Output of a DFT surrogate for real and hypothetical materials (not simulated directly)

According to ML-r2SCAN+rVV10, a film of face-centered cubic Ag(111) on monoclinic Ag2SiS3(001) (remark: this method failed a lab check) has an ideal work of separation of 0.91 J m⁻². At the ML-r2SCAN level, a Ca/GaAs(110) Schottky contact shows an interfacial energy of -3.12 J m⁻². According to ML-r2SCAN, Lu7YO12 in I212121 has a formation energy from the elements of -3.88 eV/atom. According to ML-r2SCAN+rVV10 with HSE06 band edges, half-Heusler YPtSb(110) grown on B1 KI(100) has a VBM of YPtSb relative to KI of 3.72 eV. According to ML-r2SCAN, LiTlSiF6 in P312 has a static dielectric constant ε0 of 9.2. According to ML-r2SCAN, PtSnSe in Pca21 has a CBM effective mass of 0.223 m_e. At the ML model of the study of adsorption in HSE06+D4 (starting from r2SCAN's structures) level, the (201) surface of Hf3Co4Pd12S11 in Cmmm shows a hydrogen adsorption energy E_ads at the HSE06-D4 level of -0.53 eV. At the ML-r2SCAN level, the (100) surface of RbLi2TaSi6Ag2O17 in C2 (from the bulk band edges) shows an IP of 5.55 eV. According to ML-r2SCAN with HSE06's shift, amorphous Mg63Pb29Nb8 oxide (remark: a learned potential made the glass; this method failed a lab check) has a predicted band gap energy by the Tauc method of 3.34 eV. According to ML-r2SCAN, quasi-harmonic to first order, Ho5Zn4 in P63/mcm has a mean linear thermal expansion coefficient at 300 K from r2SCAN of 14.0 10⁻⁶/K. According to ML-r2SCAN, the V3Nb–ZrO2 interface (remark: a learned potential made the glass) has an unrelaxed work of separation of 3.83 J m⁻². At the ML-r2SCAN level, Fe4AlGe3 in R3 shows a shear modulus of 69 GPa.